Values estimated by a neural network for possibly hypothetical materials:

ML-r2SCAN+rVV10 run on monoclinic Au1 Br2 K1 (space group C2/m) finished: hole effective mass = 1.65 m0
ML-HSE06 with spin-orbit coupling where it matters, averaged at 300 K, over all directions run on rhombohedral As1 Bi1 Se2 Te1 (space group R3m) finished: HSE06 mean hole effective mass mh* = 0.255 m0
ML-r2SCAN+rVV10 run on tetragonal CH14CoN11O7 (space group I41md) finished: hole effective mass = 10.5 m0
ML-r2SCAN+U run on tetragonal Ba3 Ga2 O8 Th1 (space group I4mm) finished: hole effective mass = 1.77 m0
ML-r2SCAN+rVV10 run on monoclinic Br5 Cd1 H1 K2 (space group C2) finished: hole effective mass = 2.69 m0
ML-r2SCAN+U run on Li2MnSnO4 (space group C2/c) finished: hole effective mass = 6.6 m0
ML-r²SCAN run on BaNb2O3(AsO4)2 (space group R-3c) finished: hole effective mass = 4.3 m0
ML-r²SCAN run on monoclinic Li2 O13 Ti6 (space group C2/m) finished: hole effective mass = 8.6 m0